compound, symmetry, functional, distance to the next conduction band [eV]
As6 Ba3 La2 U1, C2/m, ML-r2SCAN+rVV10, 0.05